These calculated values have been blurred a little, so none is exact

[approximate HSE06] ferroelectric orthorhombic hafnium(IV) oxide, Si replacing Hf complexed with a H interstitial defect: transition level ε(1+/1-) measured from the VBM = 4.21 eV